# ML estimates for materials that may not exist (not calculations)

With ML-HSE06 + spin-orbit coupling, we obtain for In0.125Ga0.875Sb/In0.5Al0.125Ga0.375As0.125Sb0.875, strained to InAs (001) (remark: this method failed a lab check) a VBO (In0.125Ga0.875Sb − In0.5Al0.125Ga0.375As0.125Sb0.875) of 0.03 eV.

Calculations on In0.375Al0.625Sb/InAs0.875Sb0.125, strained to AlSb (001) with ML-HSE06 + spin-orbit coupling (remark: this method failed a lab check) yield a VBO (In0.375Al0.625Sb − InAs0.875Sb0.125) of 0.29 eV.

With ML-DFT (r2SCAN), we obtain for Al3 Cu1 in P4/mmm (remark: without LO-TO splitting) a highest phonon wavenumber at q = 0 (without LO–TO splitting) of 339 1/cm.

Calculations on a neutral vacant platinum site in Al1 Ca1 Pt1 in P213 (under platinum-rich conditions) with ML-r2SCAN+rVV10 yield a defect formation energy of 2.98 eV.